* Li2HfSi2O7 (P-1): ML-r2SCAN meta-GGA (remark: without LO-TO splitting) highest zone-center phonon frequency 1093 cm-1
* Ir2AlCrO8 (Immm): ML-r2SCAN meta-GGA (remark: without LO-TO splitting) highest zone-center phonon frequency 776 cm-1
* RaGeTeO6 (P312): ML-r2SCAN meta-GGA (remark: without LO-TO splitting) highest zone-center phonon frequency 704 cm-1
* Ga2SiO5 (Pnnm): ML-r²SCAN+U (remark: without LO-TO splitting) highest zone-center phonon frequency 1060 cm-1
* Mn2CoO5 (C2/m): ML-r²SCAN+U (remark: without LO-TO splitting) highest zone-center phonon frequency 697 cm-1
* Cu2GaZn4 (R3m): ML-r2SCAN meta-GGA (remark: without LO-TO splitting) highest zone-center phonon frequency 239 cm-1
* YBi3O6 (Fmm2): ML-r2SCAN meta-GGA (remark: without LO-TO splitting) highest zone-center phonon frequency 591 cm-1
* Ca4Bi2O9 (R32): ML-r²SCAN+U (remark: without LO-TO splitting) highest zone-center phonon frequency 621 cm-1
* Yb3Tm2Ag5O10 (P6_3/mmc): ML-r2SCAN meta-GGA (remark: without LO-TO splitting) highest zone-center phonon frequency 664 cm-1
* BaAcCrO4 (I4mm): ML-r²SCAN+U (remark: without LO-TO splitting) highest zone-center phonon frequency 572 cm-1
* Bi4MgS7 (C2/m): ML-r2SCAN meta-GGA (remark: without LO-TO splitting) highest zone-center phonon frequency 317 cm-1
* Sr2P6O17 (P2_1): ML-r²SCANh (remark: without LO-TO splitting) highest zone-center phonon frequency 1381 cm-1
* Ca2Ge2Sb3P (C2): ML-r²SCANh (remark: without LO-TO splitting) highest zone-center phonon frequency 351 cm-1
* Ca5MgSnAsP9 (Cc): ML-r2SCAN meta-GGA (remark: without LO-TO splitting) highest zone-center phonon frequency 409 cm-1
* TlSc13Te20 (C2/m): ML-r²SCAN+rVV10 (remark: without LO-TO splitting) highest zone-center phonon frequency 268 cm-1
* Ba2SiSe2S2 (P21/m): ML-r²SCAN+rVV10 (remark: without LO-TO splitting) highest zone-center phonon frequency 521 cm-1